Estimated by a model fitted to DFT

Calculations on the nearest-neighbour configuration of interstitial H and the Re-on-Hf substitution in monoclinic HfO2 with ML-HSE06 yield a stabilization energy of the pair in Re_Hf(-1) + H_i(-1) → Re_Hf–H_i(-2) of 0.25 eV.
With ML-estimated HSE06, we obtain for the nearest-neighbour configuration of substitutional N on the O site and one P atom in place of a host O atom in monoclinic ZrO2 an energy gain upon N_O(-1) + P_O(-1) → N_O–P_O(-2) of -0.12 eV.
With ML-estimated HSE06, we obtain for the Ga_C-S_C complex in 4H-SiC an equilibrium binding energy at mid-gap of 0.92 eV.
With ML-predicted HSE06, we obtain for the Li_Al-V_Al complex in alpha-Al2O3 a charge-conserving binding energy for Li_Al(0) + v_Al(+1) → Li_Al–v_Al(+1) of 1.42 eV.